According to ML-r²SCAN+U, the Ni₂Mo₃O₈ (20-1) surface (C2/c) has a γ_surf of 1.15 J/m^2.